Machine-learning estimates, not calculations

polar orthorhombic HfO2, Te_O-Co_i pair by ML-predicted HSE06 → binding energy (Fermi level at the host's own trapped hole's level) -2.74 eV
diamond cubic Si [Fd-3m], complex of an extra, interstitial Ni atom and a Ni_i interstitial by ML-predicted HSE06 → association energy for Ni_i(0) + Ni_i(0) → Ni_i–Ni_i(0) 0.12 eV
HfSiO4 [I41/amd], single Nb atom replacing Si and a single Lu atom replacing Hf on neighbouring sites by ML-predicted HSE06 → binding energy when E_F lies at mid-gap 0.45 eV
4H-SiC, As on C's site next to interstitial Mn by ML-estimated HSE06 → binding energy for As_C(+1) + Mn_i(-1) → As_C–Mn_i(0) 0.63 eV
wurtzite GaN, Cl_i defect and a single F atom replacing N side by side by estimated HSE06 → defect-pair binding energy for F_N(+2) + Cl_i(+1) → F_N–Cl_i(+3) -0.68 eV
wurtzite AlN, Sn_Al substitutional defect adjacent to Hf occupying one Al site by estimated HSE06 → reaction energy gain for Hf_Al(+1) + Sn_Al(+1) → Hf_Al–Sn_Al(+2) -0.56 eV
β-Si3N4, Be at a site normally held by Si and Ti substituting for Si on neighbouring sites by ML-predicted HSE06 (remark: shallow levels aren't counted) → CBM-referenced depth of ε(-1/-2) 4.42 eV
α-Al2O3, Be_Al substitution next to nitrogen at an oxygen site by ML-HSE06 → binding energy of the complex formed via Be_Al(+1) + N_O(+3) → Be_Al–N_O(+4) 2.56 eV
HfZrO4 [Pc], Mg on the Zr site paired with W in place of one Hf atom, an ordered alloy by estimated HSE06 (remark: shallow levels aren't counted) → -5/-6 charge-state transition energy above the VBM 5.56 eV
β-Ga2O3, Mo_Ga-Zr_Ga pair by ML-HSE06 → defect-pair binding energy for Mo_Ga(+1) + Zr_Ga(+1) → Mo_Ga–Zr_Ga(+2) -0.3 eV
baddeleyite (ZrO2), Cu at an interstitial site paired with substitutional Ga on the O site at nearest-neighbour distance by estimated HSE06 → energy gain upon Ga_O(-1) + Cu_i(+1) → Ga_O–Cu_i(0) 1.06 eV
MgO [Fm-3m], B_Mg substitution next to hafnium replacing a magnesium atom by estimated HSE06 → pair binding energy for a Fermi level at the conduction band's bottom 2.2 eV